Estimates for ideal, clean interfaces

At the estimated r²SCAN+rVV10 level, C2/m Ta<sub>2</sub>Te<sub>3</sub>(20-1)/Fm-3m Pd(111) shows a work per unit area to separate the interface into two free surfaces of 1.56 J m-2.
According to estimated r²SCAN+rVV10, Pmmn CuTe(001) on Fm-3m ErAs(100) has a work per unit area to separate the interface into two free surfaces of 0.52 J m-2.